Learned estimates of DFT results.

ML-r²SCAN with HSE06 band edges run on NdMoO4Br (space group #2), Te-for-Br substitution (TeBr) (remark: further charges may be stable; 4f levels left out) finished: (0/-) CTL above the VBM = 2.02 eV
ML-HSE06 hybrid DFT run on Cu2ZnGeTeS3 (space group #8), Ge monovacancy (VGe) (remark: further charges may be stable) finished: (0/-) CTL above the VBM = 0.66 eV
ML-HSE06 hybrid DFT run on Y2O2(O2) (space group C2/m), N on O's site (remark: further charges may be stable) finished: (0/-) CTL above the VBM = 2.80 eV
ML-DD-RSH-CAM run on In2Se2S (space group #109), Mg-for-In substitution (MgIn) (remark: further charges may be stable) finished: (0/-) CTL above the VBM = 1.04 eV
ML-r²SCAN with HSE06 band edges run on ordered Ga0.25Al0.75As (space group #215), B-for-As substitution (BAs) (remark: further charges may be stable) finished: (0/-) CTL above the VBM = 0.19 eV
ML-r²SCAN+rVV10 with HSE06 band edges run on lanthanum magnesium aluminum sulfide La3MgAlS7 (space group #173), P-for-S substitution (PS) (remark: further charges may be stable) finished: (0/-) CTL above the VBM = 1.04 eV
ML-r²SCAN with HSE06 band edges run on Ga2Ge2O7 (space group #15), Ir-for-Ga substitution (IrGa) (remark: further charges may be stable) finished: (0/-) CTL above the VBM = 4.17 eV
ML-DD-RSH-CAM run on ordered Hg0.5Cd0.5Te (space group #156), Rh-for-Hg substitution (RhHg) (remark: further charges may be stable) finished: (0/-) CTL above the VBM = 1.04 eV